Estimates, from a fitted model

# ML-estimated refractive index; ML-estimated band gap [eV]
F-43m Zn<sub>0.986</sub>Te<sub>0.755</sub>Sb<sub>0.2538</sub>Sm<sub>0.0052</sub> is 3.1 1.56
BaSr<sub>2</sub>RuO<sub>5</sub> is 2.3 0.87
Rb<sub>3</sub>IrBrCl<sub>6</sub> is 1.7 1.42
R-3m ZnHgO<sub>2</sub> is 2.3 2.44
MgTiS3 is 3.1 1.32
Pna2<sub>1</sub> RbZrSbO<sub>5</sub> is 1.8 4.07
NaBiSO<sub>4</sub> is 1.9 3.51
NaVTeO<sub>6</sub> is 2.0 2.49
MgH<sub>8</sub>N<sub>2</sub>F<sub>4</sub> is 1.4 8.22
NaSrF<sub>3</sub> is 1.4 10.41
Ge<sub>0.9</sub>W<sub>0.1</sub>O is 2.4 2.34
Al0.77Ga0.23As is 3.0 2.19
PbZr0.57Ti0.43O3 is 2.5 3.58
PbZn2O4 is 2.3 2.12
Li<sub>2</sub>CuCl<sub>4</sub>H<sub>4</sub>O<sub>2</sub> is 1.7 3.05
Sc0.2In0.8N is 2.6 1.75